Estimates for ideal, clean interfaces

Q: What does surrogate r²SCAN+rVV10 give for Pm-3m NdCd(111) on Im-3m Ta(110)?
A: The W_sep is 2.83 J/m2.

Q: What does surrogate r²SCAN+rVV10 give for Pm-3m ScPt(111) on R-3m Y2C(0001)?
A: The W_sep is 2.67 J/m2.

Task: estimate the surrogate r²SCAN+rVV10 result for BeO(112̄0) with a MgPd(100) overlayer (remark: this method failed a lab check: work of separation).
Answer: W_sep 1.46 J/m2

Task: estimate the surrogate r²SCAN+rVV10 result for Fe(110) on Ta₂C(011̄1) (remark: this method has passed no lab check, and failed one on pairs that react).
Answer: W_sep 4.34 J/m2

Q: What does surrogate r²SCAN+rVV10 give for Cu₆Sn₅(100) with a TaTe₂(201̄) overlayer?
A: The W_sep is 0.71 J/m2.

Q: What does surrogate r²SCAN+rVV10 give for PbTi₃O₇(100) with a TiO₂(101) (I4₁/amd) overlayer?
A: The W_sep is 1.2 J/m2.

Q: What does surrogate r²SCAN+rVV10 give for P-6m2 NbN(10-10) on I-43d Y2C3(100)?
A: The W_sep is 2.08 J/m2.

Q: What does surrogate r²SCAN+rVV10 give for NiSb₂(101) with a NiSi₂(110) overlayer?
A: The W_sep is 1.29 J/m2.

Task: estimate the surrogate r²SCAN+rVV10 result for Pm-3n Cr3Si(100) on P-3m1 PtS2(0001) (remark: this method failed a lab check: work of separation).
Answer: W_sep 2.37 J/m2

Q: What does surrogate r²SCAN+rVV10 give for SrMg(100) with an YPd₃(100) overlayer?
A: The W_sep is 3.32 J/m2.

Task: estimate the surrogate r²SCAN+rVV10 result for TiO₂(110) (P4₂/mnm) with a FePt(101) overlayer (remark: this method failed a lab check: work of separation).
Answer: W_sep 0.94 J/m2

Task: estimate the surrogate r²SCAN+rVV10 result for Fm-3m Ir(111) on Pnma SrCaSi(001) (remark: this method failed a lab check: work of separation).
Answer: W_sep 3.31 J/m2

Task: estimate the surrogate r²SCAN+rVV10 result for ZnGa₂O₄(100) with a CaNb₂O₄(100) overlayer.
Answer: W_sep 2.15 J/m2

Q: What does surrogate r²SCAN+rVV10 give for Pd₄Se(001) with a MoSi₂(001) overlayer?
A: The W_sep is 4.46 J/m2.

Task: estimate the surrogate r²SCAN+rVV10 result for TaRuSb(110) with a CoPt(001) overlayer (remark: this method failed a lab check: work of separation).
Answer: W_sep 3.86 J/m2

Task: estimate the surrogate r²SCAN+rVV10 result for ScTaO₄(110) with an Y₂O₃(110) overlayer.
Answer: W_sep 2.77 J/m2

Q: What does surrogate r²SCAN+rVV10 give for KMgH₃(100) with a Zr₅Al₃C(101̄0) overlayer (remark: this method failed a lab check: work of separation)?
A: The W_sep is 0.66 J/m2.

Q: What does surrogate r²SCAN+rVV10 give for BaMg₂Bi₂(0001) with a LiGa(110) overlayer (remark: this method failed a lab check: work of separation)?
A: The W_sep is 0.9 J/m2.

Q: What does surrogate r²SCAN+rVV10 give for cubic GeTe(110) with a MoB(001) overlayer (remark: this method failed a lab check: work of separation)?
A: The W_sep is 1.63 J/m2.

Q: What does surrogate r²SCAN+rVV10 give for TiAl(110) with a Mo₂N(101) overlayer?
A: The W_sep is 4.1 J/m2.

Q: What does surrogate r²SCAN+rVV10 give for Fm-3m TiC(100) on F-43m InP(110) (remark: this method failed a lab check: work of separation)?
A: The W_sep is 1.04 J/m2.

Task: estimate the surrogate r²SCAN+rVV10 result for LaCd(111) with a Ta₂C(0001) overlayer.
Answer: W_sep 2.8 J/m2

Task: estimate the surrogate r²SCAN+rVV10 result for K₃P(101̄0) with an Au(111) overlayer (remark: this method failed a lab check: work of separation).
Answer: W_sep 0.79 J/m2

Task: estimate the surrogate r²SCAN+rVV10 result for ZnAl₂O₄(110) with a ZnSnP₂(110) overlayer.
Answer: W_sep 1.13 J/m2